Machine-learning estimates, not calculations

| crystal | method | remark | work of separation [J/m²] |
|---|---|---|---|
| Pb(111) on Y2Si2O7(110) (thortveitite structure) | estimated r²SCAN+rVV10 | this method failed a lab check: a work of adhesion's change between two substrates | 0.46 |
| P4/mmm CuAu(101) on C2/c BiO2(100) | estimated r²SCAN+rVV10 | this method failed a lab check: work of separation | 0.68 |
| lithium (110)/Nb-terminated Nb₂AlC (0001) interface | estimated r²SCAN+rVV10 | this method has passed no lab check, and failed one on pairs that react | 2.4 |
| Pmmn Ag₃Sn (100) grown on Pnma lanthanum yttrium oxide (110) | estimated r²SCAN+rVV10 | this method failed a lab check: work of separation | 0.85 |
| P6₃/mmc ZrNi₃ (101̄0) grown on Pm3̄n trichromium silicide (100) | estimated r²SCAN+rVV10 | - | 4.52 |
| I4/mmm Mn₂Au (001) grown on P6₂22 tantalum digermanide (0001) | estimated r²SCAN+rVV10 | - | 3.07 |
| ruthenium aluminide (110)/O-terminated PtCoO₂ (0001) interface | estimated r²SCAN+rVV10 | this method has passed no lab check, and failed one on pairs that react | 3.62 |
| P3̄m1 Mg₃Nb₆O₁₁ (101̄0) grown on R3̄m LaCuO₂ (011̄2) | estimated r²SCAN+rVV10 | - | 1.89 |
| P6₃/mmc holmium (101̄0) grown on Fm3̄m tantalum nitride (100) | estimated r²SCAN+rVV10 | - | 2.78 |
| Fm-3m Al(111) on P3121 GeO2(01-11) | estimated r²SCAN+rVV10 | this method failed a lab check: work of separation | 2.56 |
| Fm-3m La(100) on Fm-3m K2Te(110) | estimated r²SCAN+rVV10 | this method failed a lab check: work of separation | 0.61 |
| Pnma IrGe (001) grown on Fd3̄m YPt₂ (100) | estimated r²SCAN+rVV10 | - | 3.39 |
| P6/mmm hafnium diboride (101̄1) grown on P6₃/mmc Ta₂GaC (0001) | estimated r²SCAN+rVV10 | - | 4.74 |
| Pnma Ir3Si4(100) on Fm-3m NdSe(100) | estimated r²SCAN+rVV10 | - | 1.9 |
| Pm3̄m VTc (110) grown on P6̄m2 tungsten mononitride (101̄0) | estimated r²SCAN+rVV10 | - | 3.6 |
| Pm3̄m LiTl (110) grown on Pnma iron carbide (110) | estimated r²SCAN+rVV10 | - | 1.79 |
| P4/mbm Nb₃B₂ (110) grown on I4̄2d silver indium sulfide (101) | estimated r²SCAN+rVV10 | this method failed a lab check: work of separation | 3 |
| P6/mmm SrAg5(0001) on P4/mmm NbIr(101) | estimated r²SCAN+rVV10 | - | 2.74 |
| P6/mmm scandium diboride (101̄1) grown on I4/mmm SrGa₄ (103) | estimated r²SCAN+rVV10 | - | 1.83 |
| P3̄m1 CaZn₂P₂ (0001) grown on Cmcm tantalum(V) nitride (001) | estimated r²SCAN+rVV10 | - | 1.41 |
| rhodium (111)/molybdenum monocarbide (101̄0) interface | estimated r²SCAN+rVV10 | this method has passed no lab check, and failed one on pairs that react | 5.17 |
| P4/nmm lanthanum oxychloride (001) grown on C2/m SrBi₂O₄ (100) | estimated r²SCAN+rVV10 | - | 0.23 |
| Sc(0001) on CaWO4(001) (scheelite structure) | estimated r²SCAN+rVV10 | this method failed a lab check: a work of adhesion's change between two substrates | 2.02 |
| Pm3̄m PrHg (110) grown on P3̄1m barium antimonate (101̄1) | estimated r²SCAN+rVV10 | this method failed a lab check: work of separation | 2.59 |